Estimated by a model fitted to DFT

With surrogate HSE06, we obtain for the Fe interstitial in the +4 charge state in monoclinic ZrO2 a migration barrier of 2.64 eV.
Calculations on Cu substituting for Ga next to F in place of one As atom in ZB GaAs with estimated HSE06 yield a binding energy with the Fermi level at the valence band's top of 1.27 eV.
Calculations on Ag substituting for Hf and the N_O substitutional defect side by side in monoclinic HfO2 with ML-estimated HSE06 (remark: shallow levels aren't counted) yield a transition level above valence band (-1/-2) of 2.54 eV.
Calculations on substitutional S on the Si site in the first coordination shell of a single Ag atom replacing Si in diamond cubic Si with surrogate HSE06 (remark: shallow levels aren't counted) yield a +2/+1 ionization level above the VBM of 0.02 eV.
Calculations on strontium in place of one lanthanum atom next to a Be_i interstitial in hexagonal La2O3 with ML-HSE06 yield a neutral complex dissociation energy of 2.98 eV.
Calculations on W on B's site next to interstitial C in cubic BN with ML-HSE06 yield a binding energy of the neutral pair of 3.89 eV.
With ML-HSE06, we obtain for Li on Sn's site next to interstitial Li in rutile SnO2 [P42/mnm] a binding energy when E_F lies at the valence band's top of 0.38 eV.
With surrogate HSE06, we obtain for the 1NN complex of Nb substituting for Mg with an empty Mg lattice site in rock-salt MgO a binding energy for Nb_Mg(+3) + v_Mg(-1) → Nb_Mg–v_Mg(+2) of 1.83 eV.
With estimated HSE06, we obtain for S replacing a C atom paired with a Cl_i interstitial in 4H-SiC (remark: shallow levels aren't counted) a E(0/-1) − E_VBM of 2.91 eV.
Calculations on Cl on O's site next to Ga on Y's site in cubic Y2O3 with ML-estimated HSE06 yield an energy lowering upon pairing, Cl_O(0) + Ga_Y(-2) → Cl_O–Ga_Y(-2) of 1.29 eV.
With estimated HSE06, we obtain for a Se_C substitution paired with interstitial Be in diamond a binding energy (positive if they attract) (Fermi level at the conduction band's bottom) of 1.02 eV.
Calculations on the first-neighbour pair formed by Y substituting for Ga and one P atom in place of a host N atom in wurtzite GaN with surrogate HSE06 (remark: shallow levels aren't counted) yield a transition level above valence band (+1/0) of 0.42 eV.